Learned estimates of DFT results for real and hypothetical materials (not calculations)

ML-r2SCAN+rVV10 with HSE06 band edges gives SnTe(110) deposited on Mg2Si(110) a valence-band offset (SnTe minus Mg2Si) of 0.3 eV.
ML-r²SCAN gives RhP2O6 in C2/m a modulus of elasticity in shear of 43 GPa.